Estimates from a network trained on simulations:

Within ML-r2SCAN, Y11Ga20VO48 (space group C2) is found to have an estimated band gap with spin-orbit coupling of 1.26 eV.